According to ML-HSE06 + SOC, In0.9375Al0.0625As/Al0.5625Ga0.4375As0.4375Sb0.5625 on InP(001) (remark: this method failed a lab check) has a hole barrier from In0.9375Al0.0625As into Al0.5625Ga0.4375As0.4375Sb0.5625 of -0.13 eV. According to ML-DFT-r2SCAN, the GdSi/4H-SiC(0001) interface has a specific interface energy γ_i of 1.94 J/m2. According to ML-r2SCAN+U, Cs2NiPtO6 in C2/m has an average electron effective mass of 12.7 m0. According to ML-r2SCAN+rVV10, non-crystalline Ga–Zn–Sn–O (31.9 at.% Ga, 8.3 at.% Zn, 1.2 at.% Sn and 58.6 at.% O) (remark: a learned potential made the glass) has a per-atom formation energy of -1.92 eV atom⁻¹. At the ML-r2SCAN+rVV10 level, P-62m Pd2Ge(10-10) on P63/mmc Re(10-10) (remark: this method failed a lab check) shows a separation work of 4.11 J/m2. According to ML-r2SCAN with HSE06 band edges, O vacancy in K2PoO3 in Cmcm (in the growth that favours it most) (remark: further charges may be stable) has an energy of defect formation with the Fermi level at the gap centre of 0.91 eV. At the ML-DFT-r2SCAN level, PdLi2 in R-3 shows a shear modulus of 15.0 GPa. According to ML-DFT-r2SCAN, non-crystalline Ga–Zn–In–O (22.4 at.% Ga, 11 at.% Zn, 8.9 at.% In and 57.8 at.% O) (remark: a learned potential made the glass) has a static k value of 12.8. At the ML-DFT-PBEsol level, the (110) surface of Ag3Pd8Ga in P422 shows a vacuum work function of 4.86 eV. At the ML-DFT-r2SCAN level, Ir3Nb in P2_1 (remark: without LO-TO splitting) shows a highest optical phonon frequency at Γ of 210 cm^-1. At the ML-r2SCAN+rVV10 with HSE06 band edges level, an I-42d SiO2(001)/I-43m Ca4Al6O13(100) stack shows a hole barrier from SiO2 into Ca4Al6O13 of -1.90 eV. According to ML-r2SCAN+rVV10 with HSE06 band edges, the I4_1/amd Mo2N(001)/Pnma Ca2SiO4(100) interface (remark: this method failed a lab check) has an electron injection barrier of 1.61 eV. At the ML-r2SCAN+rVV10 with HSE06 band edges level, NiAl(110) bonded to MgTiO3(10−14) shows an electron injection barrier of 1.00 eV. At the ML-DFT-r2SCAN level, Au3RhSb2 in P2_1/c shows a shear modulus of 25.7 GPa. According to ML-DFT-r2SCAN, amorphous P46Hf38Zr16 oxide (remark: a learned potential made the glass) has a static k value of 9.8. According to ML-DFT-r2SCAN, the Ta2AlC/c-BN(110) interface has a specific interface energy γ_i of 3.00 J/m2. At the ML model of a dielectric-dependent hybrid + SOC level, the junction between K0.5Ag0.5TaO3 and Sr0.5Ca0.5Sn0.25Ti0.75O3, strained to BaSnO3 (001) (remark: this method failed a lab check) shows a hole barrier from K0.5Ag0.5TaO3 into Sr0.5Ca0.5Sn0.25Ti0.75O3 of 0.15 eV. According to ML-DFT-r2SCAN, a (211) slab of VW2B2 in P4/mbm has a surface energy σ of 3.40 J/m2. According to ML-r2SCAN+rVV10, the (001) surface of Cs2Ce2ScS6 in C2/m has a vacuum work function of 1.68 eV. According to ML-DFT-r2SCAN, a (010) slab of Ga2Pd13 in C2/m has a vacuum work function of 4.87 eV. At the ML-r2SCAN with HSE06 band edges level, Ta incorporated on the Mo sublattice in triclinic disilver dimolybdate (remark: further charges may be stable) shows an acceptor ionization energy (-1/0) of 0.74 eV. According to ML-HSE06 + SOC, Hg0.625Mg0.375Te/Hg0.4375Cd0.5625S0.375Te0.625 on CdTe(001) (remark: this method failed a lab check) has an electron barrier from Hg0.625Mg0.375Te into Hg0.4375Cd0.5625S0.375Te0.625 of -0.35 eV. According to ML-DFT-r2SCAN, a (10-14) slab of Bi2TiY2Se in P6_3/mmc has a surface energy σ of 0.77 J/m2. According to ML-DFT-r2SCAN, one carbon and one hafnium atom with their lattice sites swapped in Hf6CO in P-31c (charge: 0) has a swap energy ΔE_swap for two nearby atoms of 9.17 eV. According to ML-DFT-r2SCAN, MnVTi in Amm2 has an enthalpy of formation of -0.09 eV atom⁻¹. At the ML-DFT-r2SCAN level, the ReB2/α-Ga2O3(0001) interface shows a specific interface energy γ_i of 1.02 J/m2. According to ML-r2SCAN+rVV10, non-crystalline Al–Ge–O (31.2 at.% Al, 7.3 at.% Ge and 61.5 at.% O) (remark: a learned potential made the glass) has a modulus of elasticity of 148 GPa. According to ML-r2SCAN+rVV10, Bi6USb2Se in C2 has an enthalpy of formation of -0.19 eV atom⁻¹. According to ML-HSE06 + SOC, the junction between Hg0.3125Cd0.3125Mg0.375Se and InAs0.75Sb0.25, strained to InAs0.156P0.844 (001) (remark: this method failed a lab check) has a hole barrier from Hg0.3125Cd0.3125Mg0.375Se into InAs0.75Sb0.25 of -1.20 eV. At the ML-r2SCAN+rVV10 level, the (0001) surface of SrCd2Sb2 in P-3m1 shows a valence band maximum below the vacuum level of 4.43 eV. According to ML-HSE06, on the structure from r2SCAN, GaTaCaO5 in Pbcn has an ε_∞ (HSE06) of 3.64. At the ML-DFT-r2SCAN level, Ho(SeO3)Cl in Pnma shows a hole effective mass m_h* of 4.6 m0.